Wherever a method is named below, the value is a machine-learned estimate of what it would give, not a calculation or measurement. Some random noise has been added.

For the Sn(100)/rhombohedral trifluoride-type AlF3(01-12) interface with 3.1 atoms of Ti per square nanometre (remark: not checked against measurements), the surrogate r2SCAN relaxed interfacial work of separation is 0.53 J/m².
Next is the Au(111)-on-FeSi-type CoSi(110) interface carrying a sheet density of 1.2e15 O atoms per cm² (remark: not checked against measurements), where surrogate r2SCAN puts the relaxed work of separation at 0.06 J/m2.
The surrogate r2SCAN interfacial work of separation for Rh(111) on corundum-type In2O3(0001) with Cl at a coverage of 1/3 ML trapped beneath the film (remark: not checked against measurements) is 0.1 J/m2.
If surrogate r2SCAN is used for Pb(111) in contact with Al-ended Ti2AlC(0001) (211 MAX structure) across an interface containing 8.3 atoms of N per square nanometre (remark: not checked against measurements), the resulting relaxed separation work is 0.5 J/m2.
For the work of separation after relaxation of MoSi2(001) (molybdenum disilicide structure) covered first with an amount of Cl equivalent to 2/3 ML and then with Co(0001) (remark: this method has passed no lab check, and failed one on pairs that react), surrogate r2SCAN+rVV10 yields 2.3 J/m².
For the interface between TiAl(101) and polar orthorhombic hafnia-type HfO2(110) containing 8.9 Cl atoms per square nanometre (remark: this method failed a lab check: a work of adhesion's change between two substrates), the work of separation (relaxed separated slabs minus the joined interface, per unit area, with the impurity on its preferred side) at the surrogate r2SCAN+rVV10 level of theory is about 0.93 J/m².
Modelling Au(001) on MnP-type NiGe(011) with 12.2 atoms of F per square nanometre between them (remark: not checked against measurements) with surrogate r2SCAN, one finds that the relaxed work of separation (impurity left on the energetically preferred surface) is 0.33 J/m2.
Checked the surrogate r2SCAN work of separation (relaxed, with the impurity staying on whichever surface gives the lower energy) for the Au(111)/SrF2(111) (fluorite structure) interface with a sheet density of 3.0e14 B atoms per cm² (remark: not checked against measurements) and got 0.3 J/m2.
In surrogate r2SCAN+rVV10, the interfacial work of separation associated with the Sb(0001)/S-ended 211 MAX-type Ti2SC(0001) stack with a sheet density of 3.8e14 C atoms per cm² between the layers (remark: this method has passed no lab check, and failed one on pairs that react) is 0.4 J/m².
According to surrogate r2SCAN+rVV10, the relaxed film-substrate work of separation for an interface holding an amount of Mn equivalent to 0.75 ML between NiAl(110) and bixbyite-type Sc2O3(110) (remark: this method failed a lab check: a work of adhesion's change between two substrates) equals 2.2 J/m2.
For the Au(111)/B-ended W2B(001) (CuAl2 structure) junction incorporating a sheet density of 8.7e14 N atoms per cm² (remark: not checked against measurements), we find the surrogate r2SCAN relaxed separation work (lower of the values for leaving the impurity on the film or on the substrate) to be 0.4 J/m².
